compound & symmetry & functional & result \\
\hline
SnSc$_{2}$Se$_{5}$ & P2/c, #13 & ML-DFT-HSE06 & electronic permittivity 8.8 \\
TaVPt3S8 & Pbam & ML-DFT-r2SCAN & electronic permittivity by r2SCAN 12.1 \\
LaBaAsS & R3m, #160 & ML-DFT-HSE06 & electronic permittivity 7.53 \\
Zr$_{2}$CO$_{6}$ & P-1, #2 & ML-DFT-r2SCAN & electronic permittivity by r2SCAN 4.09 \\
Cr$_{2}$NbTaSc$_{2}$O$_{11}$ & Cc, #9 & ML-PBEsol+U & electronic permittivity 5.99 \\
Ga$_{2}$TiSeO$_{8}$ & C2/c, #15 & ML-DFT-r2SCAN & electronic permittivity by r2SCAN 4.91 \\
NbYO$_{4}$ & C2/m, #12 & ML-DFT-r2SCAN & electronic permittivity 3.97 \\
BiGeF$_{7}$ & P2$_{1}$, #4 & ML-DFT-r2SCAN & electronic permittivity 2.58 \\
ordered Mg$_{0.5}$Cd$_{0.5}$As$_{2}$ & Ia-3d, #230 & ML-DFT-r2SCAN & electronic permittivity by r2SCAN 11.8 \\
Ca$_{2}$O$_{5}$P & Pnma, #62 & ML-r2SCAN+U and HSE06 & electronic permittivity 2.74 \\
GaMg$_{6}$NaO$_{8}$ & Fm-3m, #225 & ML-DFT-HSE06 & electronic permittivity 3.03 \\
TaRbO$_{3}$ & Fd-3m, #227 & ML-DFT-r2SCAN & electronic permittivity by r2SCAN 4.19 \\
VAl$_{2}$Cl$_{8}$ & C2/c, #15 & ML-r2SCAN+U+rVV10 and HSE06 & electronic permittivity 2.69 \\
TlCuNa$_{2}$F$_{7}$ & Imma, #74 & ML-DFT-HSE06 & electronic permittivity 2.20 \\
ZrO(SeO3) & Ima2 & ML-HSE06, on the structure from r2SCAN+rVV10 & electronic permittivity in HSE06 3.72 \\
VAgOF$_{4}$ & P2$_{1}$/c, #14 & ML-DFT-HSE06 & electronic permittivity 2.98 \\